| Crystal | Theory | Interfacial energy per unit area (γ_int) [J m⁻²] |
|---|---|---|
| ScAl3 on Si(111) | ML-r²SCAN | 0.87 |
| ScAu/AlGaN2 (000-1) metal-semiconductor junction | ML-r²SCAN | 0.16 |
| Ca2In on InAs(001) | ML-r²SCAN | -1.26 |
| nickel germanide/aluminum arsenide (110) metal-semiconductor junction | ML-r²SCAN | 1.22 |
| Ti2Ga on In2AsP(110) | ML-r²SCAN | 0.11 |
| platinum dialuminide/CdZnTe2 (110) metal-semiconductor junction | ML-r²SCAN | 0.88 |
| iridium oxide/silicon (111) metal-semiconductor junction, with Ga segregated at the interface | ML-r²SCAN | -4.91 |
| magnesium/β-Ga2O3 (-201) metal-semiconductor junction | ML-r²SCAN | -5.57 |
| Au3In/cadmium telluride (001) metal-semiconductor junction | ML-r²SCAN | 0.38 |
| zirconium monoarsenide/germanium (001) metal-semiconductor junction | ML-r²SCAN | 0.93 |
| Pd3Sn/boron phosphide (110) metal-semiconductor junction | ML-r²SCAN | 1.50 |
| MoNi4/gallium arsenide (110) metal-semiconductor junction | ML-r²SCAN | 0.87 |